* Gd$_2$(SO$_4$)$_3$ (space group C2/c, no. 15): ML-r2SCAN single-crystal elastic constant C33 111 GPa
* CaMgRu$_2$O$_6$ (space group P4/mmm, no. 123): ML-r2SCAN single-crystal elastic constant C33 350 GPa
* Ac$_6$SnTe$_5$ (space group C2/m, no. 12): ML-r2SCAN+rVV10 single-crystal elastic constant C33 70 GPa
* LaAsS$_4$ (space group P2$_1$/c, no. 14): ML-r2SCAN+rVV10 single-crystal elastic constant C33 56 GPa
* Ba5Zn3P3Pt10 (space group P4/nmm): ML-r2SCAN single-crystal elastic constant C33 132 GPa
* Y$_6$GeTe$_5$ (space group C2/m, no. 12): ML-r2SCAN+rVV10 single-crystal elastic constant C33 98 GPa
* ScAg$_4$Zn$_2$ (space group I4/mmm, no. 139): ML-r2SCAN single-crystal elastic constant C33 149 GPa
* ZrNp7Ta2 (space group I-4): ML-r2SCAN single-crystal elastic constant C33 155 GPa
* Y$_6$AuPd$_5$ (space group Immm, no. 71): ML-r2SCAN single-crystal elastic constant C33 143 GPa
* CoOsSn$_2$ (space group P4/mmm, no. 123): ML-r2SCAN single-crystal elastic constant C33 273 GPa
* Pa2VC2 (space group I4/mmm): ML-r2SCAN single-crystal elastic constant C33 326 GPa
* Rb$_6$CoS$_4$ (space group P6$_3$mc, no. 186): ML-r2SCAN+rVV10 single-crystal elastic constant C33 35 GPa